Properties predicted by machine learning for materials that may not exist (not first-principles results):

We ran ML-r²SCAN+rVV10 with HSE06 band edges on Ir(001) on SiC(110) (zinc blende structure) and found that its E_c − E_F at the interface is 0.91 eV. When the V(110)–ScN(001) interface is calculated with ML-r²SCAN+rVV10 with HSE06 band edges, the E_c − E_F at the interface is -0.48 eV. We ran ML-r²SCAN+rVV10 with HSE06 band edges on the Fe(110)–tetragonal zirconia-structured HfO2(001) interface and found that its E_c − E_F at the interface is 1.85 eV. When the Ta(110)–corundum-structured Ga2O3(11−20) interface is calculated with ML-r²SCAN+rVV10 with HSE06 band edges, the E_c − E_F at the interface is 0.28 eV. We ran ML-r²SCAN+rVV10 with HSE06 band edges on CuPd(110) on Si3N4(10−10) (β-silicon nitride structure) and found that its E_c − E_F at the interface is 3.90 eV. We ran ML-r²SCAN+rVV10 with HSE06 band edges on the Zn(0001)–rutile-structured GeO2(100) interface and found that its E_c − E_F at the interface is -0.23 eV. When the Sr(001)–CaWO4(001) interface is calculated with ML-r²SCAN+rVV10 with HSE06 band edges, the E_c − E_F at the interface is 0.53 eV. When the Al3Sc(111)–SnO2(100) interface is calculated with ML-r²SCAN+rVV10 with HSE06 band edges, the E_c − E_F at the interface is -0.62 eV. We ran ML-r²SCAN+rVV10 with HSE06 band edges on the Bi(0001)–YAlO3(001) interface and found that its E_c − E_F at the interface is 3.82 eV. We ran ML-r²SCAN+rVV10 with HSE06 band edges on the Ni(001)–MgGa2O4(001) interface and found that its E_c − E_F at the interface is 1.57 eV. When the Ta(110)–HfSiO4(101) interface is calculated with ML-r²SCAN+rVV10 with HSE06 band edges, the E_c − E_F at the interface is 2.74 eV. When In(101) on KBr(110) (rock salt structure) is calculated with ML-r²SCAN+rVV10 with HSE06 band edges, the E_c − E_F at the interface is 2.18 eV. When Cr(110) on Sr-ended SrSnO3(010) (orthorhombic perovskite structure) is calculated with ML-r²SCAN+rVV10 with HSE06 band edges, the E_c − E_F at the interface is -0.05 eV. When the Ir(111)–LiCl(001) interface is calculated with ML-r²SCAN+rVV10 with HSE06 band edges, the E_c − E_F at the interface is 4.62 eV. We ran ML-r²SCAN+rVV10 with HSE06 band edges on the Al(001)–LaScO3(010) interface and found that its E_c − E_F at the interface is 2.15 eV. When Ni(111) on Ga2O3(010) (β-gallia structure) is calculated with ML-r²SCAN+rVV10 with HSE06 band edges, the E_c − E_F at the interface is 1.23 eV. We ran ML-r²SCAN+rVV10 with HSE06 band edges on the RuAl(110)–YAlO3(010) interface and found that its E_c − E_F at the interface is 3.89 eV. When the Pt(001)–ThO2(110) interface is calculated with ML-r²SCAN+rVV10 with HSE06 band edges, the E_c − E_F at the interface is 3.63 eV. When the Rh(001)–Sr-terminated SrHfO3(101) interface is calculated with ML-r²SCAN+rVV10 with HSE06 band edges, the E_c − E_F at the interface is 2.73 eV. When NiAl(110) on ZrSiO4(100) (zircon structure) is calculated with ML-r²SCAN+rVV10 with HSE06 band edges, the E_c − E_F at the interface is 1.85 eV. We ran ML-r²SCAN+rVV10 with HSE06 band edges on the La(001)–La2SiO5(−101) interface and found that its E_c − E_F at the interface is 1.45 eV. We ran ML-r²SCAN+rVV10 with HSE06 band edges on the Fe(110)–diamond-structured C(110) interface and found that its E_c − E_F at the interface is 4.03 eV. We ran ML-r²SCAN+rVV10 with HSE06 band edges on the Sb(0001)–NaCl(001) interface and found that its E_c − E_F at the interface is 3.45 eV. We ran ML-r²SCAN+rVV10 with HSE06 band edges on the Rh(111)–Sb2O3(100) interface and found that its E_c − E_F at the interface is 1.46 eV. We ran ML-r²SCAN+rVV10 with HSE06 band edges on Rh(001) on HfGeO4(001) (scheelite structure) and found that its E_c − E_F at the interface is 2.39 eV. We ran ML-r²SCAN+rVV10 with HSE06 band edges on the Sr(111)–CaZrO3(001) interface and found that its E_c − E_F at the interface is 0.72 eV. When the Ga(010)–La2O3(0001) interface is calculated with ML-r²SCAN+rVV10 with HSE06 band edges, the E_c − E_F at the interface is 1.99 eV. We ran ML-r²SCAN+rVV10 with HSE06 band edges on the Pt(111)–NaTaO3(010) interface and found that its E_c − E_F at the interface is 1.32 eV. When the Fe(110)–ZnGa2O4(001) interface is calculated with ML-r²SCAN+rVV10 with HSE06 band edges, the E_c − E_F at the interface is 0.83 eV. When the Sn(100)–LaScO3(010) interface is calculated with ML-r²SCAN+rVV10 with HSE06 band edges, the E_c − E_F at the interface is 2.76 eV. We ran ML-r²SCAN+rVV10 with HSE06 band edges on the Co(0001)–polar orthorhombic hafnia-structured HfO2(110) interface and found that its E_c − E_F at the interface is 2.76 eV. We ran ML-r²SCAN+rVV10 with HSE06 band edges on the TiN(001)–Ta2O5(111) interface and found that its E_c − E_F at the interface is 0.61 eV.